Machine-learning estimates, not calculations

Formula & Case & Theory & Remark & Result \\
\hline
aluminium arsenide (AlAs) & Be$_\text{i}$ migration, q=+2 & ML-estimated HSE & - & migration barrier 0.57 eV \\
theta-aluminum(III) oxide & strontium-for-aluminum substitution adjacent to a nickel-for-aluminum substitution (SrAl–NiAl) & ML-predicted HSE & shallow levels aren't counted & transition level above valence band (0/-1) 1.49 eV \\